Surrogate-model predictions

## molybdenum(110) grown on technetium(0001)
ML-predicted r²SCAN+rVV10 results
work of separation: 5.4 J/m²

## Fm-3m HoS(100) on Fm-3m Cu(100)
ML-predicted r²SCAN+rVV10 results
work of separation: 1.7 J/m²

## Fm-3m VN(100) on F-43m SiC(110)
ML-predicted r²SCAN+rVV10 results
remark: this method failed a lab check: work of separation
work of separation: 1.9 J/m²

## Pt2Si3(0001) grown on calcium(111)
ML-predicted r²SCAN+rVV10 results
work of separation: 2.8 J/m²